A sodium monovacancy in Na7NbO6 (space group #47) was studied in ML-r²SCAN with HSE06 band edges (remark: further charges may be stable), where its transition level above valence band (0/-1) equals 1.5 eV.
Nitrogen incorporated on the oxygen sublattice in ordered Ba0.8Sr0.2O (space group #87) was studied in ML-r²SCAN with HSE06 band edges (remark: further charges may be stable), where its transition level above valence band (0/-1) equals 2.2 eV.
Within ML-DD-RSH-CAM, a selenium monovacancy in TlGdSe2 (space group #227) (remark: further charges may be stable) is found to have a transition level above valence band (0/-1) of 1.5 eV.
Within ML-r²SCAN with HSE06 band edges, C on O's site in Al4SiO8 (space group C2/m) (remark: further charges may be stable) is found to have a transition level above valence band (0/-1) of 3.0 eV.
Chlorine incorporated on the oxygen sublattice in Na3SbO3 (space group #217) was studied in ML-HSE06 (remark: further charges may be stable), where its transition level above valence band (0/-1) equals 2.9 eV.
Within ML-HSE06, nitrogen incorporated on the sulfur sublattice in Cu2SiS3 (space group #9) (remark: further charges may be stable) is found to have a transition level above valence band (0/-1) of 0.2 eV.
Within ML-HSE06, lithium incorporated on the magnesium sublattice in MgSiO3 (space group #15) (remark: further charges may be stable) is found to have a transition level above valence band (0/-1) of 0.9 eV.
N on O's site in Ca5Ga6O14 (space group Cmc21) was studied in ML-r²SCAN with HSE06 band edges (remark: further charges may be stable), where its transition level above valence band (0/-1) equals 2.6 eV.
Nickel incorporated on the magnesium sublattice in ordered Mg0.5Cd0.5Te (space group #31) was studied in ML-r²SCAN+rVV10 with HSE06 band edges (remark: further charges may be stable), where its transition level above valence band (0/-1) equals 1.5 eV.
Within ML-DD-RSH-CAM, silicon incorporated on the zinc sublattice in LaZnPO (space group #129) (remark: further charges may be stable) is found to have a transition level above valence band (0/-1) of 1.6 eV.
Within ML-r²SCAN with HSE06 band edges, O on Cd's site in CdBeO2 (space group Pna21) (remark: further charges may be stable) is found to have a transition level above valence band (0/-1) of 2.0 eV.
Al on Si's site in NaCa2Si3O8(OH) (space group P-1) was studied in ML-HSE06 (remark: further charges may be stable), where its transition level above valence band (0/-1) equals 1.1 eV.
Nickel incorporated on the zinc sublattice in wurtzstannite Cu2ZnSiSe4 was studied in ML-r²SCAN with HSE06 band edges (remark: further charges may be stable), where its transition level above valence band (0/-1) equals 1.1 eV.
Phosphorus incorporated on the silicon sublattice in In2CdSiTe2S2 (space group #42) was studied in ML-r²SCAN+rVV10 with HSE06 band edges (remark: further charges may be stable), where its transition level above valence band (0/-1) equals 0.5 eV.
Within ML-r²SCAN with HSE06 band edges, titanium incorporated on the terbium sublattice in TbSF (space group #129) (remark: further charges may be stable; 4f levels left out) is found to have a transition level above valence band (0/-1) of 2.2 eV.
Tellurium incorporated on the fluorine sublattice in SrMgF4 (space group #36) was studied in ML-r²SCAN with HSE06 band edges (remark: further charges may be stable), where its transition level above valence band (0/-1) equals 4.9 eV.
Within ML-HSE06, a manganese monovacancy in Mn2HfSe4 (space group #91) (remark: further charges may be stable) is found to have a transition level above valence band (0/-1) of 0.2 eV.
Within ML-HSE06, Rh on S's site in CuAl3TeS4 (space group C2) (remark: further charges may be stable) is found to have a transition level above valence band (0/-1) of 1.3 eV.
Within ML-r²SCAN+rVV10 with HSE06 band edges, a copper monovacancy in Cu2CdGeTe2Se2 (space group #5) (remark: further charges may be stable) is found to have a transition level above valence band (0/-1) of 0.0 eV.
Within ML-DD-RSH-CAM, lanthanum incorporated on the barium sublattice in Ba4RhNbO8 (space group #65) (remark: further charges may be stable) is found to have a transition level above valence band (0/-1) of 3.7 eV.
Within ML-HSE06, carbon incorporated on the phosphorus sublattice in K2CaP2O6 (space group #166) (remark: further charges may be stable) is found to have a transition level above valence band (0/-1) of 2.2 eV.
Nitrogen incorporated on the sulfur sublattice in CuGaS2 (space group #122) was studied in ML-r²SCAN with HSE06 band edges (remark: further charges may be stable), where its transition level above valence band (0/-1) equals 0.5 eV.
Within ML-r²SCAN+rVV10 with HSE06 band edges, phosphorus incorporated on the selenium sublattice in ordered CdTe0.75Se0.25 (space group #1) (remark: further charges may be stable) is found to have a transition level above valence band (0/-1) of 0.1 eV.
Ge on P's site in SrCaP2 (space group P-62m) was studied in ML-r²SCAN+rVV10 with HSE06 band edges (remark: further charges may be stable), where its transition level above valence band (0/-1) equals 0.5 eV.